Output of a DFT surrogate for materials that may not exist:

In2CuSr (Cmcm, orthorhombic), (0 0 1) surface plane; ML-r2SCAN meta-GGA; E_vac − E_F: 3.8 eV
UGe (I41/amd), (001) surface; ML-r2SCAN meta-GGA; E_vac − E_F: 3.1 eV
Y12In4Si9Ag3Ge2 (R-3m, rhombohedral), (10-14) surface plane; ML-r2SCAN meta-GGA; E_vac − E_F: 3.6 eV
AlPt2 (I4/mcm, tetragonal), (1 0 3) surface plane; ML-DFT (PBEsol); E_vac − E_F: 5.0 eV